According to ML-DD-RSH-CAM, interstitial Li in BaF2 in Fm-3m (remark: further charges may be stable) has a (+/0) level relative to the valence band maximum of 8.97 eV.
At the ML-DD-RSH-CAM level, the point defect Mg_La in orthorhombic La2TiO5 in Pnma (remark: further charges may be stable) shows a (+/0) level relative to the valence band maximum of 1.79 eV.
At the ML-DD-RSH-CAM level, F on S's site in TeS3 in P21/m (remark: further charges may be stable) shows a (+/0) level relative to the valence band maximum of 0.39 eV.
At the ML-r2SCAN with HSE06 band edges level, the point defect O_N in orthorhombic tritantalum pentanitride in Cmcm (remark: further charges may be stable) shows a (+/0) level relative to the valence band maximum of 2.28 eV.
According to ML-HSE06, Li on Hf's site in HfS2 in R-3m (remark: further charges may be stable) has a (+/0) level relative to the valence band maximum of 0.24 eV.
According to ML-DD-RSH-CAM, the point defect F_O in monoclinic dibarium magnesium disilicate (remark: further charges may be stable) has a (+/0) level relative to the valence band maximum of 6.90 eV.
At the ML-r2SCAN with HSE06 band edges level, N on O's site in BaSO4 in Pnma (remark: further charges may be stable) shows a (+/0) level relative to the valence band maximum of 1.73 eV.
According to ML-r2SCAN with HSE06 band edges, N vacancy in Ca2SrN2 in I4/mmm (remark: further charges may be stable) has a (+/0) level relative to the valence band maximum of 1.65 eV.
According to ML-HSE06, the point defect Ge_B in hexagonal boron nitride in P6_3/mmc (remark: further charges may be stable) has a (+/0) level relative to the valence band maximum of 2.52 eV.
According to ML-r2SCAN with HSE06 band edges, the point defect V_Si in triclinic Ba2TiSnSi2O10 in P-1 (remark: further charges may be stable) has a (+/0) level relative to the valence band maximum of 1.83 eV.
According to ML-r2SCAN with HSE06 band edges, the point defect La_Sr in orthorhombic Sr2ScGaS5 in Cmc2_1 (remark: further charges may be stable) has a (+/0) level relative to the valence band maximum of 2.80 eV.
At the ML-r2SCAN with HSE06 band edges level, the point defect Sn_In in orthorhombic MgInAlS4 in Imma (remark: further charges may be stable) shows a (+/0) level relative to the valence band maximum of 1.93 eV.